Surrogate-model predictions for real and hypothetical materials (not first-principles results).

ML-r²SCAN run on NiMnGe (space group Ima2) finished: atomisation energy per atom = 4.21 eV atom⁻¹
ML-r²SCAN run on Cu2AlCo4FeSc2 (space group P4/mbm) finished: atomisation energy per atom = 4.53 eV atom⁻¹
ML-r²SCAN run on SnPd9Nb2 (space group P4/mmm) finished: atomisation energy per atom = 4.83 eV atom⁻¹
ML-r²SCAN+rVV10 run on Sr8P2N3 (space group C2/m) finished: atomisation energy per atom = 3.78 eV atom⁻¹
ML-r²SCAN+rVV10 run on C6H10NO5P (space group P-1) finished: atomisation energy per atom = 4.69 eV atom⁻¹
ML-r²SCAN run on TaNi5Fe3 (space group Cmmm) finished: atomisation energy per atom = 5.15 eV atom⁻¹
ML-r²SCAN run on Ti7Sr2O16 (space group R-3) finished: atomisation energy per atom = 6.63 eV atom⁻¹
ML-r²SCAN run on Ga2Pd4CrMg (space group P4/mmm) finished: atomisation energy per atom = 4.00 eV atom⁻¹
ML-r²SCAN+rVV10 run on S3Se (space group Cmmm) finished: atomisation energy per atom = 2.81 eV atom⁻¹
ML-r²SCAN run on MgCa3Li6P2N8 (space group Pm) finished: atomisation energy per atom = 4.10 eV atom⁻¹
ML-r²SCAN+rVV10 run on Ni24FeRa7H8 (space group I-4m2) finished: atomisation energy per atom = 3.87 eV atom⁻¹
ML-r²SCAN run on Ni3Mg2Ge2 (space group P2/m) finished: atomisation energy per atom = 3.91 eV atom⁻¹
ML-r²SCAN run on Al4Ni5 (space group I4/mmm) finished: atomisation energy per atom = 4.71 eV atom⁻¹
ML-r²SCAN+rVV10 run on FePaSi2 (space group Pnma) finished: atomisation energy per atom = 5.85 eV atom⁻¹
ML-r²SCAN run on Mn4YCa5 (space group Pmmm) finished: atomisation energy per atom = 2.71 eV atom⁻¹
ML-r²SCAN run on Y2SO6 (space group P-3m1) finished: atomisation energy per atom = 5.94 eV atom⁻¹
ML-r²SCAN run on Ni7Sr3Ge2 (space group R-3m) finished: atomisation energy per atom = 4.00 eV atom⁻¹
ML-r²SCAN run on SrOsP2S8 (space group C2/m) finished: atomisation energy per atom = 3.97 eV atom⁻¹
ML-r²SCAN run on Mo4Zn4TiTa14 (space group R-3m) finished: atomisation energy per atom = 6.27 eV atom⁻¹
ML-r²SCAN run on Cu2BaLi2As2 (space group R-3m) finished: atomisation energy per atom = 3.39 eV atom⁻¹
ML-r²SCAN run on YB3O6 (space group P6_3) finished: atomisation energy per atom = 6.88 eV atom⁻¹
ML-r²SCAN run on S2Ag3 (space group I4/mmm) finished: atomisation energy per atom = 2.98 eV atom⁻¹
ML-r²SCAN run on Mo3AlO6 (space group P321) finished: atomisation energy per atom = 5.91 eV atom⁻¹
ML-r²SCAN run on Ir4Fe7Ga2Ta6C (space group Pnc2) finished: atomisation energy per atom = 6.51 eV atom⁻¹
ML-r²SCAN run on GaZr4GeN2 (space group P-6m2) finished: atomisation energy per atom = 6.16 eV atom⁻¹
ML-r²SCAN run on Ga6PrLa2N3 (space group P4/nmm) finished: atomisation energy per atom = 4.47 eV atom⁻¹
ML-r²SCAN+rVV10 run on AuZn2Se (space group Cmcm) finished: atomisation energy per atom = 2.73 eV atom⁻¹
ML-r²SCAN+rVV10 run on YCaSrNaTe4 (space group Imma) finished: atomisation energy per atom = 4.22 eV atom⁻¹
ML-r²SCAN+rVV10 run on SnZr2Rb2S6 (space group C2/m) finished: atomisation energy per atom = 4.82 eV atom⁻¹
ML-r²SCAN+rVV10 run on Sr2Cu4Bi3P (space group P-4m2) finished: atomisation energy per atom = 3.54 eV atom⁻¹
ML-r²SCAN run on Ca8As4BrCl3 (space group R-3m) finished: atomisation energy per atom = 3.99 eV atom⁻¹
ML-r²SCAN run on TiTaNbPd (space group P312) finished: atomisation energy per atom = 6.03 eV atom⁻¹